| compound | symmetry | system | method | remark | result |
|---|---|---|---|---|---|
| monoclinic SrTeO3 | P21/c | - | ML-r2SCAN | - | electronic permittivity 3.43 |
| rhombohedral SnLa3O6 | R3 | - | ML-r²SCAN and HSE06 | - | electronic permittivity 4.20 |
| trigonal PdMgBr6(11-20) slab | P-31c | - | ML-r2SCAN | - | ionization potential 7.29 eV |
| hexagonal AlCdAc | P63mc | - | ML-r²SCAN+rVV10 | - | formation energy -0.40 eV per atom |
| tetragonal Hg3Ag6Ge3Se4S8 | I-4 | V_Ag^0, under silver-rich conditions | ML-r²SCAN+rVV10 | - | formation energy 0.65 eV |
| Pd(110)/monolayer PtS2 | - | - | ML-r²SCAN+rVV10 with HSE06 band edges | this method failed a lab check | electron barrier 1.22 eV |
| orthorhombic VO5P | Ama2 | - | ML-r2SCAN | - | static dielectric constant 11.3 |
| rhombohedral GaKO2(11-20) slab | R-3m | from the bulk band edges | ML-r2SCAN | - | ionization potential 4.37 eV |
| BaWO4 | I41/a | (001) surface | an ML model of the study of adsorption in HSE06+D4 (starting from r²SCAN's structures) | - | adsorption energy of H2O by HSE06+D4 -0.81 eV |
| cubic CaF2(111) grown on tetragonal MoO2(101) | - | - | ML-r²SCAN+rVV10 | this method failed a lab check | work of separation 1.12 J/m² |
| rhombohedral Ge | R-3m | dilute limit of Co doping | ML-r²SCAN+rVV10 | - | heat of solution from its element 1.41 eV |
| β-Al0.75In0.5Ga0.75O3/β-Al0.75Ga1.25O3 on β-Al0.75In0.25GaO3(001) | - | - | an ML model of a dielectric-dependent hybrid+SOC | this method failed a lab check | electron barrier from the first layer into the second 0.57 eV |
| V3Pt on ZnTe(001) | - | - | ML-r²SCAN with HSE06 band edges | this method failed a lab check | electron barrier 1.53 eV |
| tetragonal ZnF2(101) contacted by TaN(10-11) [P-6m2] | - | - | ML-r²SCAN+rVV10 with HSE06 band edges | this method failed a lab check | electron barrier 0.92 eV |
| cubic Cu3TaSe4(110) contacted by β-MoTe2(001) | - | - | ML-r²SCAN+rVV10 with HSE06 band edges | this method failed a lab check | electron barrier 1.88 eV |
| P63/mcm Zr5Si3(10-10) on P-1 Te3SeO8(001) | - | - | ML-r²SCAN+rVV10 with HSE06 band edges | this method failed a lab check | electron barrier 1.55 eV |